Output of a DFT surrogate for materials that may not exist (not first-principles results)

Y$_3$Zn$_2$ (P4/mmm) by ML-r2SCAN -> density of states at the Fermi level 0.90 per eV per atom
La2(SO4)3 (R-3c) by ML-r2SCAN -> maximum polar LO phonon wavenumber 1262 1/cm